Estimated by a model fitted to DFT

- 3C-SiC, Li–vacancy pair moving on the C sublattice, +1 charge state: surrogate r2SCAN migration barrier 4.69 eV
- ordered zincblende In0.5Ga0.5As, migration of the W interstitial, +2 charge state: ML-HSE06 migration barrier 1.1 eV